| Compound | Symmetry | Case | Theory | Remark | Result |
|---|---|---|---|---|---|
| Ag1 Ba1 Ge2 P3 | P21/m, #11 | C substitutional on P, in the growth regime where the defect forms most readily | ML-r²SCAN with HSE06 band edges | further charges may be stable | formation energy with Fermi level in mid gap 2.65 eV |
| Mn8Al45Fe5 | I4/mcm | neutral Mn vacancy, Mn-rich | ML-r²SCAN | - | formation energy 1.28 eV |
| Fm-3m CaF2(111) on R-3c Al2O3(0001) | - | - | ML-r²SCAN+rVV10 with HSE06 band edges | - | valence offset (film less substrate) -2.30 eV |
| Co1 O8 Ta2 Zn2 | C2/c, #15 | - | ML-r²SCAN+U | - | hole mass 7.0 m_e |
| β-AlxIn1−xGaO3 (x = 0.5)–β-(AlxGa1−x)2O3 (x = 0.25) heterointerface on β-Al0.5Ga1.5O3(001) | - | - | an ML model of a dielectric-dependent hybrid + SOC | this method failed a lab check | hole barrier from the first layer into the second 0.27 eV |
| Ca2 In4 Mg1 Rh1 | Amm2, #38 | - | ML-r²SCAN | - | bulk modulus 54 GPa |
| amorphous Sc69Zr17Co10Ta4 oxide | - | - | ML-r²SCAN+rVV10 | a learned potential made the glass | density 4.59 g/cm³ |
| Bi1 I3 Pr3 | I4132, #214 | - | ML-r²SCAN+rVV10 | - | plasma frequency 2.24 eV |
| NbPtSi in contact with aluminum nitride (0001) | - | - | ML-r²SCAN with HSE06 band edges | this method failed a lab check | electron barrier 2.89 eV |
| Bi1 In2 O7 Ta2 | P2/c, #13 | - | ML-HSE06 | - | estimated band gap 0.00 eV |
| amorphous Si59Se41 | - | - | ML-r²SCAN | a learned potential made the glass | static dielectric constant 9.0 |
| Ag5 Ga2 Mg1 Pt4 Tm2 | Pmn21, #31 | - | ML-r²SCAN | - | plasma frequency 4.19 eV |
| SrMgAu2 | R-3m | (0001) surface | ML-r²SCAN | - | surface energy 0.75 J/m2 |
| perovskite yttrium scandate (100) with an orthorhombic Si2CN4(100) overlayer | - | - | ML-r²SCAN+rVV10 | this method failed a lab check | work of separation 2.11 J/m² |
| Na in Ti at 500 K | - | - | ML-r²SCAN | - | free energy of segregation to grain boundaries -0.28 eV |
| amorphous Ca-Mg-La alloy (29 at.% Mg and 6 at.% La, balance Ca) | - | - | ML-r²SCAN | a learned potential made the glass | formation energy 0.04 eV/atom |